Surrogate-model predictions

[ML-estimated r2SCAN] Mo, B(Mo) diffusing via V(Mo), bcc: hopping barrier for long-range diffusion = 1.46 eV
[ML-predicted HSE06] bulk 2H-MoS2, nearest-neighbour configuration of Si on the S sublattice and one Na atom in an interstitial position: binding energy of the complex formed via Si_S(0) + Na_i(+1) → Si_S–Na_i(+1) = 0.22 eV
[estimated HSE06] monoclinic HfO2, Be_i interstitial next to a Cu_i interstitial (remark: shallow levels aren't counted): (+1/-1) level measured from the valence band maximum = 4.83 eV
[ML-estimated HSE06] AlN, interstitial P atoms with charge +3, wurtzite: energy barrier for diffusion (excluding formation) = 1.53 eV
[ML-estimated r2SCAN] AlAs, interstitially diffusing He, q = 0, zinc-blende: migration enthalpy = 0.82 eV
[surrogate r2SCAN] TiSi2 (Fddd), Fe migration by the vacancy mechanism, C54, on Si's site, paired with a vacancy of Si: diffusion barrier = 1.27 eV
[surrogate HSE06] ceria (CeO2) (Fm-3m), 1NN complex of Ga at a site normally held by O with the N interstitial (remark: shallow levels aren't counted): 0/-1 thermodynamic level (from VBM) = 2.76 eV
[estimated HSE06] β-Ga2O3, interstitial N atom immediately neighbouring As at a site normally held by O: binding energy (positive if they attract) (As_O(+1) + N_i(+1) → As_O–N_i(+2)) = 1.05 eV